ML estimates for materials that may not exist.

Calculations on BeTi(PO4)2 (I-4) with ML-DFT-HSE06 yield a formation energy of -2.58 eV per atom.

With ML-r²SCAN+rVV10, we obtain for amorphous Sb40S40Se20 (remark: a learned potential made the glass) an E of 19.7 GPa.

With ML-r²SCAN+rVV10, we obtain for Al<sub>3</sub>Sc (111) bonded to rutile-structured TiO<sub>2</sub> (101) (remark: this method failed a lab check) an ideal work of separation (W<sub>sep</sub>) of 1.65 J/m^2.

With ML-DFT-r2SCAN, we obtain for ZnTlB<sub>5</sub>O<sub>10</sub> (P2<sub>1</sub>/c) an electron effective mass m* of 0.86 m₀.

With ML-DFT-HSE06, we obtain for the point defect Zn<sub>Bi</sub> in BiAgSCl<sub>2</sub> (Cmcm) (remark: further charges may be stable) a trap level E<sub>t</sub> − E<sub>v</sub> (0/-) of 0.09 eV.

Calculations on PtSnO4 (P-421m) with ML-DFT-r2SCAN yield a B<sub>0</sub> of 232 GPa.

Calculations on Au<sub>5</sub>Sn in contact with O-terminated diamond (001) with ML-r²SCAN with HSE06 band edges (remark: this method failed a lab check) yield a Schottky barrier height for electrons of 2.68 eV.

With ML-DFT-r2SCAN, we obtain for BeTc on an a-HfO<sub>2</sub> substrate (remark: a learned potential made the glass; this method failed a lab check) an effective work function (EWF) of 3.92 eV.

With ML-r²SCAN+D3, we obtain for a-Ge<sub>13</sub>As<sub>13</sub>Ga<sub>16</sub>Se<sub>36</sub>S<sub>22</sub> (remark: a learned potential made the glass) a form. energy of -0.33 eV per atom.

With ML-r²SCAN with HSE06 band edges, we obtain for the point defect Cd<sub>Be</sub> in CdBeSi<sub>2</sub>P<sub>4</sub> (I-4) (at the chemical potential limit most favorable to the defect) (remark: further charges may be stable) a formation energy for E<sub>F</sub> in the middle of the band gap of 0.04 eV.

Calculations on Ga<sub>2</sub>MgCu<sub>2</sub>S<sub>5</sub>(30-1) surface (C2) with ML-DFT-r2SCAN yield a surface energy per unit area of 0.60 J/m^2.

With ML-HSEsol, we obtain for Bi<sub>24</sub>Ag<sub>7</sub>KSe<sub>40</sub> (P-1) a high-frequency dielectric constant ε<sub>∞</sub> of 14.1.

Calculations on Cs2NaI3 (Immm) with ML-r²SCAN+rVV10 yield a formation energy of -1.66 eV per atom.

Calculations on Nb<sub>12</sub>CoBi<sub>3</sub>O<sub>36</sub>(100) surface (P1) with ML-DFT-r2SCAN yield a surface energy per unit area of 0.78 J/m^2.

Calculations on Al<sub>3</sub>Ti<sub>4</sub>ZnCu(13-3) surface (Cm) with ML-DFT-r2SCAN yield a surface energy per unit area of 1.83 J/m^2.

With ML-DFT-r2SCAN, we obtain for the point defect V<sub>Cu</sub> (q = 0) in AlMg<sub>2</sub>CuS<sub>4</sub> (I-42m) (Cu-rich growth conditions) a defect formation enthalpy ΔH<sub>f</sub> of 0.95 eV.